Crystal & Space group & Case & Theory & Remark & Result \\
\hline
LaOs2/Si(111) metal-semiconductor junction & - & - & ML-r2SCAN meta-GGA & - & interface energy -0.92 J m-2 \\
Ag2SiSe3 & P21/c & substitutional arsenic on the selenium site (AsSe) & ML-HSE06 hybrid DFT & further charges may be stable & (-1/0) thermodynamic transition level above the valence band edge 0.69 eV \\
GeSb7Mo10 & I4/m & Mo migration by the interstitial mechanism, path: the easiest & ML-r2SCAN on a learned potential's paths & - & Em 0.71 eV \\
SrNdMgSbO6 & Pc & (100) surface & ML-r2SCAN meta-GGA & - & surface energy per unit area 1.51 J m-2 \\